ML estimates (not calculations)

Q: What does ML-r²SCAN+rVV10 give for C13H15F5OZn (space group P-1)?
A: The electron effective mass is 5.3 m_0.

Q: What does ML-r²SCAN+rVV10 on a learned potential's paths give for V_Ga migration in GaAs (space group F-43m) (ion charge: 3, path: the easiest)?
A: The migration barrier is 1.84 eV.

Q: What does ML-PBE0 give for ordered Ba0.25Ca0.75Ti2F10 (space group Cm)?
A: The formation enthalpy is -3.71 eV/atom.

Q: What does ML-HSEsol give for Sc2Te2AsP8 (space group P1)?
A: The formation enthalpy is -0.45 eV/atom.